ML estimates for possibly hypothetical materials (not simulated directly):

We ran ML-r²SCAN on Cr$_{7}$Ni$_{8}$Zn (space group No. 3) and found that its Young modulus is 232 GPa. We ran ML-r²SCAN on Ca$_{4}$Cu$_{3}$H$_{12}$Zr$_{4}$ (space group No. 159) and found that its Young modulus is 104 GPa. We ran ML-r²SCAN on C$_{8}$Sc$_{3}$V$_{6}$ (space group No. 162) and found that its Young modulus is 393 GPa. We ran ML-r2SCAN+U on O$_{6}$V$_{2}$Zr (space group No. 61) and found that its Young modulus is 247 GPa.